Compound, Symmetry, Method, Average phonon frequency [1/cm]
LiSi₂B, "P4₂/nmc, #137", ML-DFT-r2SCAN, 395
BaGd₂PtO₅, "P4/mbm, #127", ML-DFT-r2SCAN, 268
Sc4GeS3, P4/mmm, ML-DFT-r2SCAN, 215
Cs₇NaSrPb₇I₂₄, "Pm-3m, #221", ML-r²SCAN+rVV10, 65
zirconium sulphate (Zr(SO₄)₂), "R3, #146", ML-DFT-r2SCAN, 517
Ca₂CdS₃, "P-3m1, #164", ML-r²SCAN+rVV10, 184
MgGa₄SnS₈, "R3m, #160", ML-DFT-r2SCAN, 202
GdCr(PO₄)₂, "P31c, #159", ML-r²SCAN+U, 491
Ba₄InGa₇Te₈Se₈, "P1, #1", ML-r²SCAN+rVV10, 123
Rb2SnBi2, Immm, ML-r²SCAN+rVV10, 73
lanthanum disulphide (LaS₂), "C2/c, #15", ML-r²SCAN+rVV10, 186
CrS2, P63/mmc, ML-r²SCAN+rVV10, 287
SrBi₂O₄, "I4₁, #80", ML-DFT-r2SCAN, 246
Ba₂In₂Te₄Se, "P2₁2₁2₁, #19", ML-DFT-r2SCAN, 93
Ba₆Sn₂PtPb₃Se₁₂, "P2/m, #10", ML-r²SCAN+rVV10, 97
LaNd₃S₆, "P2₁/m, #11", ML-DFT-r2SCAN, 175
Mg₃WCu₂, "Fd-3m, #227", ML-DFT-r2SCAN, 185
titanium(IV) fluoride (TiF₄), "Fdd2, #43", ML-DFT-r2SCAN, 318
Pb₂OSe, "C2/c, #15", ML-DFT-r2SCAN, 140
MoPd₂O₆, "P-31m, #162", ML-r²SCAN+U, 376
SrPbS₂, "P2₁/c, #14", ML-r²SCAN+rVV10, 143
GaMg2TaN4, Pmn21, ML-DFT-r2SCAN, 411
NbWReS6, P21/m, ML-r²SCAN+rVV10, 275
BaLa₂S₄, "I-42d, #122", ML-r²SCAN+rVV10, 163